Estimated by a model fitted to DFT

Calculations on Au_C + V_C complex [+1] in SiC (4H) with ML-predicted HSE06 yield a migration enthalpy of 4.06 eV. With estimated r2SCAN, we obtain for N_O–V_O pair [-1] in HfO2 (polar orthorhombic) a long-range migration barrier of 2.74 eV.